1. trigonal C$_6$Lu$_6$Re$_2$Ta in #156: ML-DFT-r2SCAN modulus of hydrostatic compression 145 GPa
2. hexagonal Ca$_2$GePd$_2$Sb in #187: ML-DFT-r2SCAN modulus of hydrostatic compression 62 GPa
3. orthorhombic TaZn$_3$ in #63: ML-DFT-r2SCAN modulus of hydrostatic compression 142 GPa
4. monoclinic N$_8$Nb$_2$Sb$_4$TaTi$_3$ in #8: ML-DFT-r2SCAN modulus of hydrostatic compression 106 GPa
5. tetragonal In$_6$LaPd in #123: ML-DFT-r2SCAN modulus of hydrostatic compression 64 GPa
6. trigonal Ga$_2$In$_2$MgSr in #164: ML-DFT-r2SCAN modulus of hydrostatic compression 43 GPa
7. LaYNiH in Amm2: ML-DFT-r2SCAN modulus of hydrostatic compression 58 GPa
8. orthorhombic Ge$_4$O in #47: ML-DFT-r2SCAN modulus of hydrostatic compression 64 GPa
9. Mo3Te4Br2 in P3m1: ML-r²SCAN+rVV10 modulus of hydrostatic compression 27 GPa
10. orthorhombic Ba$_2$Rh$_3$ in #64: ML-DFT-r2SCAN modulus of hydrostatic compression 63 GPa
11. hexagonal B$_2$SiTi$_2$ in #187: ML-DFT-r2SCAN modulus of hydrostatic compression 193 GPa
12. Li10Zn4S9 in P63/m: ML-DFT-r2SCAN modulus of hydrostatic compression 46 GPa
13. hexagonal CoGe$_2$Ti$_6$ in #189: ML-DFT-r2SCAN modulus of hydrostatic compression 140 GPa
14. hexagonal ordered Mg$_{0.5}$Zn$_{0.5}$Au in #194: ML-DFT-r2SCAN modulus of hydrostatic compression 100 GPa
15. Mg4Ni2MnO8 in Pmmn: ML-r²SCAN+U modulus of hydrostatic compression 169 GPa
16. HfCu6Zn5 in Pma2: ML-DFT-r2SCAN modulus of hydrostatic compression 133 GPa